Estimates from a network trained on simulations for real and hypothetical materials (not calculations)

LaO(CO3) (space group #54) was studied in ML-r²SCAN and r²SCAN+rVV10, where its clamped-ion dielectric permittivity ε(∞) equals 3.59.
LiAlTe2 (space group I-42d) was studied in ML-HSE06, where its clamped-ion dielectric permittivity ε(∞) equals 5.50.
Mg3BeCd2Se6 (space group #8) was studied in ML-r²SCAN, where its ε∞ (r2SCAN) equals 5.15.
Within ML-r²SCAN, Tl2Cu2ZrTe4 (space group C222) is found to have an ε∞ (r2SCAN) of 10.8.
AlGeTe3 (space group #162) was studied in ML-r²SCAN, where its clamped-ion dielectric permittivity ε(∞) equals 10.3.
Within ML-HSE06, Hf7Sn8SiO32 (space group #147) is found to have a clamped-ion dielectric permittivity ε(∞) of 4.13.
Within ML-HSE06, La12Bi3TaO28 (space group #12) is found to have a clamped-ion dielectric permittivity ε(∞) of 4.21.
Within ML-r²SCAN and r²SCAN+rVV10, cadmium gallium selenide (space group #111) is found to have a clamped-ion dielectric permittivity ε(∞) of 6.72.
Li2GaBSe4 (space group #60) was studied in ML-HSE06, where its clamped-ion dielectric permittivity ε(∞) equals 5.19.
Within ML-r²SCAN and HSE06, TlFeTe2 (space group #12) is found to have a clamped-ion dielectric permittivity ε(∞) of 10.8.
Within ML-HSE06, BaAlSnH (space group #156) is found to have a clamped-ion dielectric permittivity ε(∞) of 12.6.
ordered In3Si0.75Sn0.25HgP5 (space group #4) was studied in ML-r²SCAN, where its ε∞ (r2SCAN) equals 10.6.
TePb8O7 (space group #82) was studied in ML-r²SCAN and r²SCAN+rVV10, where its clamped-ion dielectric permittivity ε(∞) equals 7.06.
Zn4MnTe5 (space group #156) was studied in ML-r²SCAN, where its ε∞ (r2SCAN) equals 7.41.
AgInSiSe4 (space group I-4) was studied in ML-r²SCAN, where its ε∞ (r2SCAN) equals 6.73.
Within ML-r²SCAN and r²SCAN+rVV10, ZnAlSbTe (space group #31) is found to have a clamped-ion dielectric permittivity ε(∞) of 9.0.
Ba2PaP3 (space group #71) was studied in ML-r²SCAN, where its clamped-ion dielectric permittivity ε(∞) equals 11.8.
Mg2Pd(NO2)2Br2 (space group #64) was studied in ML-HSE06, where its clamped-ion dielectric permittivity ε(∞) equals 3.25.
Within ML-r²SCAN, Cs2Mg3Se4 (space group #29) is found to have an ε∞ (r2SCAN) of 3.96.
SbOF3 (space group Cmcm) was studied in ML-r²SCAN and r²SCAN+rVV10, where its clamped-ion dielectric permittivity ε(∞) equals 2.66.
calcium stannate (space group #221) was studied in ML-r²SCANh, where its clamped-ion dielectric permittivity ε(∞) equals 3.74.
ordered Mg0.5Zn0.5Te (space group #8) was studied in ML-r²SCAN and r²SCAN+rVV10, where its clamped-ion dielectric permittivity ε(∞) equals 6.17.
Sr3TaO5 (space group #4) was studied in ML-HSE06, where its clamped-ion dielectric permittivity ε(∞) equals 4.10.
LiDyNb4O12 (space group #15) was studied in ML-r²SCAN, where its clamped-ion dielectric permittivity ε(∞) equals 4.84.
Within ML-r²SCAN and r²SCAN+rVV10, Be2HgS3 (space group #148) is found to have a clamped-ion dielectric permittivity ε(∞) of 6.07.
Ca2AgO3 (space group #2) was studied in ML-r²SCAN, where its ε∞ (r2SCAN) equals 8.6.
Within ML-r²SCAN, Ba3MnThS6 (space group R-3c) is found to have an ε∞ (r2SCAN) of 5.60.
Within ML-HSE06, on the structure from r²SCAN+U, LaTl2V6Si3BiO24 (space group #4) is found to have a clamped-ion dielectric permittivity ε(∞) of 3.56.
CdSnMo2O6 (space group R3) was studied in ML-r²SCAN+U and HSE06, where its clamped-ion dielectric permittivity ε(∞) equals 5.21.
Within ML-HSE06, K2NaGa2F9 (space group #5) is found to have a clamped-ion dielectric permittivity ε(∞) of 1.97.
Within ML-r²SCAN, SrZrN2 (space group #166) is found to have an ε∞ (r2SCAN) of 9.0.
Within ML-HSE06, CaGaH5 (space group #29) is found to have a clamped-ion dielectric permittivity ε(∞) of 3.71.